Surrogate-model predictions

V3Sn(100) [Pm-3n]/dysprosium(10-10) [P63/mmc] interface | ML-predicted r²SCAN+rVV10 | interface separation energy 2.9 J m⁻²